yttrium tungsten nitride YWN3 [#33], neutral V_N, N-rich
functional: ML-r2SCAN meta-GGA
formation energy E_f: 2.13 eV

aluminum tin oxide Al2SnO5 [#63], P_Al
functional: ML-r2SCAN with HSE06 band edges
remark: further charges may be stable
ε(+/0) − Ev: 3.97 eV

Se [R-3m], dilute Y solute
functional: ML-r2SCAN+rVV10
impurity solution energy relative to its pure element: -3.66 eV

Ge4O9Ra [#188], (10-10) surface
functional: ML-r2SCAN meta-GGA
surface energy γ: 1.22 J/m²

Ti2PoO6 [C2], (011) surface, from the bulk band edges
functional: ML-HSE06 hybrid DFT
IP: 7.37 eV

a-Cu30H42Sn28 (ρ = 2.085 g/cm³)
functional: ML-r2SCAN meta-GGA
remark: a learned potential made the glass
dielectric constant κ (static): 17.9

Y2ScAsS6 [P21/c], (011) surface, from the bulk band edges
functional: ML-HSE06 hybrid DFT
IP: 5.67 eV

tantalum manganese phosphide Ta5Mn4P4 [#87]
functional: ML-HSE06 hybrid DFT
predicted E_gap: 0.00 eV

Ti3P4 [C2/m], (20-1) surface
functional: an ML model of the study of adsorption in HSE06 (starting from r2SCAN+rVV10's structures)
E_ads of CO (HSE06): -0.74 eV

LiGaGeS4 [I-4], (100) surface
functional: ML-r2SCAN meta-GGA
IP: 6.50 eV

C6H8N10O10 [#2], neutral V_O, O-rich
functional: ML-r2SCAN meta-GGA
formation energy E_f: 1.05 eV

S4Se3W2 [#5]
functional: ML-r2SCAN+rVV10
effective mass of electrons: 0.75 m_e

amorphous SiO2/HfO2 with an oxide layer of 75% Mo and 25% Sn
functional: ML-r2SCAN meta-GGA
remark: a learned potential made the glass; this method failed a lab check; the HfO2 is largely crystalline
threshold voltage shift ΔVth: -0.230 V

Hf3Ga2Fe2 [I4/mmm]
functional: ML-GGA-PBEsol
compression modulus: 148 GPa

lutetium tantalum oxide LuTaO4 [#14]
functional: ML-r2SCAN meta-GGA
mean linear CTE at room temperature: 4.8 10⁻⁶/K

ordered Mg0.5Zn0.5Ru [#99], (101) surface
functional: ML-RPBE
energy of adsorption of OH (GGA-RPBE): -1.03 eV

Tl2Pb2S3 [R-3m]
functional: ML-r2SCAN+rVV10
compression modulus: 37.6 GPa

ZrSiSe/ML PtTe2
functional: ML-r2SCAN+rVV10 with HSE06 band edges
remark: this method failed a lab check
Schottky barrier to the conduction band: 0.92 eV

scandium telluride Sc2Te3 [#15], (010) surface
functional: ML-r2SCAN meta-GGA
IP: 5.17 eV

FFrS4V2 [#59], (001) surface
functional: ML-r2SCAN meta-GGA
IP: 4.01 eV

Rh(111)–CaF2(111) interface
functional: ML-r2SCAN+rVV10 with HSE06 band edges
Schottky barrier to the conduction band: 4.21 eV

Rh(111)–ZnTiO3(10−14) interface
functional: ML-r2SCAN+rVV10 with HSE06 band edges
Schottky barrier to the conduction band: 1.75 eV

TiTa2Nb2 [C2/m], (201) surface
functional: ML-r2SCAN meta-GGA
WF: 3.96 eV

cadmium tantalum oxide CdTa2O6 [#112]
functional: ML-r2SCAN meta-GGA
static relative permittivity: 78

Ba(110)–YOF(0001) interface
functional: ML-r2SCAN+rVV10 with HSE06 band edges
Schottky barrier to the conduction band: 0.95 eV

magnesium mercury oxide Mg5HgO6 [#160]
functional: ML-r2SCAN, without spin-orbit coupling, over all directions
effective mass of electrons: 0.38 m_e

amorphous As68Ta20Y8Ti4 oxynitride with 28% N
functional: ML-r2SCAN meta-GGA
remark: a learned potential made the glass
form. energy: -1.83 eV per atom

SiGe3/Ge2In2O7 interface
functional: ML-r2SCAN with hybrid band edges
remark: a learned potential made the glass; this method failed a lab check
CBO (Ge2In2O7 relative to SiGe3): -0.39 eV

NO2SiY [#63]
functional: ML-HSE06 hybrid DFT
predicted E_gap: 5.12 eV

CaPd2Sn [Pmmn]
functional: ML-r2SCAN meta-GGA
predicted E_gap: 0.00 eV

potassium boride KB15 [#24]
functional: ML-r2SCAN meta-GGA
formation energy from the elements: -0.04 eV per atom

interface between PtBi2 and BeTe(001)
functional: ML-r2SCAN with HSE06 band edges
remark: this method failed a lab check
Schottky barrier to the conduction band: 1.92 eV